ML estimates (not calculations).

formula	symmetry	theory	Young's modulus [GPa]
Sc14Nb3Te2Au3Se6	P1	ML-r2SCAN+rVV10	116